Cd1 Li2 Nb2 O8 Ta2 [P2/m] was studied in ML-DD-r²SCANH with spin-orbit coupling, where its predicted bandgap energy equals 1.69 eV.
Re1 Sc2 [P3̄m1] was studied in ML-HSE06, where its predicted bandgap energy equals 0.00 eV.
Cu6 O28 Ru3 V8 [P4/m] was studied in ML-HSE06, where its predicted bandgap energy equals 0.36 eV.
Within ML-HSE06, Mg3 O12 Sr3 Te2 [Ia3̄d] is found to have a predicted bandgap energy of 4.78 eV.
Mn1 Te4 W4 [Pbam] was studied in ML-HSE06, where its predicted bandgap energy equals 0.00 eV.
Within ML-HSE06+D3, Ga8 Mg7 O8 Se12 Sn1 [Pc] is found to have a predicted bandgap energy of 2.15 eV.
C₆H₁₂CaGeO₁₂ [C2/c] was studied in ML-HSE06, where its predicted bandgap energy equals 6.36 eV.
Within ML-HSE06, Cu1 O8 Se2 Sr1 [P1̄] is found to have a predicted bandgap energy of 4.13 eV.